At the ML-r²SCAN+rVV10 with HSE06 band edges level, a Ca<sub>3</sub>Ti<sub>2</sub>O<sub>7</sub>(100)/potassium niobate (010) stack shows a valence offset (film less substrate) of 1.01 eV. At the ML-r²SCAN+rVV10 with HSE06 band edges level, I-4 ZnGa2Se4(100) on I4mm BaSrTi2O6(110) [perovskite (100)] shows a valence offset (film less substrate) of -0.54 eV.